Estimated by a model fitted to DFT

formula & method & remark & W$_{sep}$ [J m-2] \\
\hline
strontium zirconate (110) [Pm$\bar{3}$m] with a Hf$_3$AlN(001) [Cmcm] overlayer & ML-r2SCAN+rVV10 & this method failed a lab check: work of separation & 2.04 \\
tin(100) [I4$_1$/amd] with a silver(111) [Fm$\bar{3}$m] overlayer & ML-r2SCAN+rVV10 & - & 1.5 \\
bismuth(0001) [R$\bar{3}$m] with a Hf$_5$Ge$_3$(0001) [P6$_3$/mcm] overlayer & ML-r2SCAN+rVV10 & - & 1.88 \\
YCuO$_2$(11$\bar{2}$0) [P6$_3$/mmc] with a tantalum hemicarbide (01$\bar{1}$1) [P$\bar{3}$m1] overlayer & ML-r2SCAN+rVV10 & this method failed a lab check: work of separation & 1.81 \\